a MgAg contact to AlGaN2(000-1) was studied in ML-r2SCAN with HSE06 band edges (remark: this method failed a lab check), where its Ec − EF at the interface equals 1.85 eV.